Estimated by a model fitted to DFT

1. hexagonal boron nitride, complex formed by a vanadium interstitial defect and N on the B site: ML-HSE06 binding energy ((N(B)–vanadium(i))^{×} formed from N(B)^{×} + vanadium(i)^{×}, energy released on pairing) 3.67 eV
2. baddeleyite-type hafnium oxide, Cr(i)–Si(O) complex: estimated HSE06 binding energy (EF at the CBM, energy released on pairing) 0.24 eV
3. wurtzite AlN in P63mc, Be on Al's site next to interstitial Li: ML-estimated HSE06 binding energy ((Be(Al)–Li(i))^{×} formed from Be(Al)′ + Li(i)^{•}, energy released on pairing) 1.19 eV
4. A-lanthanum oxide, Cu(i)–Cd(La) complex: ML-predicted HSE06 (remark: shallow levels aren't counted) (0/2-) CTL above the VBM 4.62 eV
5. 4H-silicon carbide in P6_3mc, F(i)–Be(i) complex: ML-HSE06 binding energy (EF at the CBM, energy released on pairing) 0.61 eV
6. diamond-cubic germanium, Li(i)–Sb(Ge) complex: ML-estimated HSE06 (remark: shallow levels aren't counted) (2+/0) CTL above the VBM 0.64 eV
7. bixbyite indium oxide in Ia-3, Nb(In)–F(O) complex: estimated HSE06 binding energy (Fermi level at the host's own trapped hole's level, energy released on pairing) -0.78 eV
8. beta-silicon nitride, Te(N)–Sn(Si) complex: estimated HSE06 (remark: shallow levels aren't counted) (-/2-) CTL below the CBM 0.13 eV